Machine-learning estimates, not calculations

With surrogate r2SCAN+rVV10, we obtain for I4/mcm Ni2B(110)/Pm-3m LaCd(111) a work of separation per unit area of 3.3 J/m2. Calculations on rutile-structured SnO2(110) covered by Pb(111) with surrogate r2SCAN+rVV10 (remark: this method failed a lab check: a work of adhesion's change between two substrates) yield an interface separation energy of 1 J/m2. Calculations on C2/m TaSb2(20-1)/I4/mmm Y2BiO2(101) with surrogate r2SCAN+rVV10 yield a work of separation per unit area of 1 J/m2. With surrogate r2SCAN+rVV10, we obtain for P6_3mc GaN(10-10)/Pnma Sr2Si(100) a work of separation per unit area of 1.6 J/m2. Calculations on I4_1md NbAs(101)/Pm-3m LaPb3(111) with surrogate r2SCAN+rVV10 yield a work of separation per unit area of 1.8 J/m2. With surrogate r2SCAN+rVV10, we obtain for Pm-3m Ba3SnO(110) on P21/c LaTaO4(001) (remark: this method failed a lab check: work of separation) a work of separation per unit area of 1.1 J/m2. With surrogate r2SCAN+rVV10, we obtain for Cmcm CaPtO3(011)/C2/m AlNbO4(110) a work of separation per unit area of 1.5 J/m2. Calculations on P6_322 Ni3N(10-11)/R-3m Bi(01-12) with surrogate r2SCAN+rVV10 yield a work of separation per unit area of 2.5 J/m2. With surrogate r2SCAN+rVV10, we obtain for C2/c CaAl4O7(100) on I41/amd NbBO4(110) a work of separation per unit area of 1.2 J/m2. Calculations on Pm-3m TbMg(100)/Fd-3m MgCu2(100) with surrogate r2SCAN+rVV10 yield a work of separation per unit area of 2.5 J/m2. Calculations on Pm-3m FeRh(110)/I4_1md NbP(001) with surrogate r2SCAN+rVV10 yield a work of separation per unit area of 4 J/m2. Calculations on Pmn2_1 WTe2(001)/R-3m CaGa2As2(10-14) with surrogate r2SCAN+rVV10 (remark: this method failed a lab check: work of separation) yield a work of separation per unit area of 0.4 J/m2.